Machine-learning estimates, not calculations

YAlO3(010)–Zr(0001) interface by ML-predicted r2SCAN+rVV10 (remark: this method failed a lab check: a work of adhesion's change between two substrates) => ideal work of separation (W_sep) 3.09 J m⁻²
TbHg(100) (Pm-3m)/SrZnF4(001) (I41/a) by ML-predicted r2SCAN+rVV10 (remark: this method failed a lab check: work of separation) => separation work 1.97 J m⁻²
Ta-terminated Ta2B(001)–Mg(0001) interface by ML-predicted r2SCAN+rVV10 (remark: this method has passed no lab check, and failed one on pairs that react) => ideal work of separation (W_sep) 2.44 J m⁻²
Im-3m Ra(100) on P4/mmm MnIr(110) by ML-predicted r2SCAN+rVV10 => separation work 1.88 J m⁻²
P-3m1 PtTe2(0001) on Pm-3m CoGa(110) by ML-predicted r2SCAN+rVV10 => separation work 1.12 J m⁻²
I4/mcm Ta2Si(101) on I4/mmm TiAl3(101) by ML-predicted r2SCAN+rVV10 => separation work 3.81 J m⁻²
Pd13Te3(111) (Fd-3m)/Ti(0001) (P63/mmc) by ML-predicted r2SCAN+rVV10 => separation work 4.53 J m⁻²
CoSi2(110) (Fm-3m)/BaPd(111) (Cmcm) by ML-predicted r2SCAN+rVV10 => separation work 2.18 J m⁻²
Fm-3m Au(100) on I222 Ag2BaSnSe4(001) by ML-predicted r2SCAN+rVV10 (remark: this method failed a lab check: work of separation) => separation work 0.91 J m⁻²
Pb(111) (Fm-3m)/Co2Al9(011) (P21/c) by ML-predicted r2SCAN+rVV10 => separation work 1.62 J m⁻²
R-3m SnSb2Te4(0001) on P-3m1 SrMg2As2(0001) by ML-predicted r2SCAN+rVV10 => separation work 0.55 J m⁻²
AlTaO4(001) (Pbcn)/SnSe(100) (Pnma) by ML-predicted r2SCAN+rVV10 => separation work 0.35 J m⁻²
KMgF3(110)–AgMg(110) interface by ML-predicted r2SCAN+rVV10 (remark: this method failed a lab check: a work of adhesion's change between two substrates) => ideal work of separation (W_sep) 0.68 J m⁻²
P63/mmc Zr(0001) on Pnma LaScO3(100) by ML-predicted r2SCAN+rVV10 (remark: this method failed a lab check: work of separation) => separation work 2.12 J m⁻²
I4/mmm ZrH2(112) on Pm-3m FeRh(100) by ML-predicted r2SCAN+rVV10 => separation work 2.97 J m⁻²
Li(110) (Im-3m)/ScNiBi(110) (F-43m) by ML-predicted r2SCAN+rVV10 (remark: this method failed a lab check: work of separation) => separation work 1.43 J m⁻²
KTbS2(10-14) (R-3m)/LaYO3(001) (Pnma) by ML-predicted r2SCAN+rVV10 => separation work 0.96 J m⁻²
CoSi(110) (P213)/K2Pt(110) (Fm-3m) by ML-predicted r2SCAN+rVV10 (remark: this method failed a lab check: work of separation) => separation work 1.6 J m⁻²
BaSO4(100)–Os(0001) interface by ML-predicted r2SCAN+rVV10 (remark: this method failed a lab check: a work of adhesion's change between two substrates) => ideal work of separation (W_sep) 0.65 J m⁻²
MgO(100) (Fm-3m)/Ba3P4(010) (Fdd2) by ML-predicted r2SCAN+rVV10 => separation work 0.43 J m⁻²
TiSi(001) (Pnma)/Dy(0001) (P63/mmc) by ML-predicted r2SCAN+rVV10 => separation work 3.11 J m⁻²
Fm-3m DyH2(111) on R-3m RbSmS2(0001) by ML-predicted r2SCAN+rVV10 (remark: this method failed a lab check: work of separation) => separation work 0.1 J m⁻²
C2/m In2Si2O7(010) on Fm-3m PbTe(110) by ML-predicted r2SCAN+rVV10 => separation work 1.14 J m⁻²
Pd2Si(10-10) (P-62m)/Pt2Ge(10-11) (P-62m) by ML-predicted r2SCAN+rVV10 => separation work 3.09 J m⁻²